| formula | space group | case | theory | remark | result |
|---|---|---|---|---|---|
| Sc3Ga8CuAg8Sn3 | Cm, no. 8 | - | ML-DFT (r2SCAN) | - | R(650 nm) 67.3 % |
| YAgGe | P-62m, no. 189 | - | ML-DFT (r2SCAN) | - | T_Debye 338 K |
| Pb(001) bonded to SiO2(110) (rutile structure) | - | - | ML-r2SCAN+rVV10 | this method failed a lab check | equilibrium contact angle 93 deg |
| wurtzite-stannite Cu2ZnSiSe4 | - | aluminum substitutional on silicon (Al_Si), under the most favorable growth conditions for the defect | ML-r2SCAN with HSE06 band edges | further charges may be stable | formation energy (charge -1, Fermi level at VBM) 0.84 eV |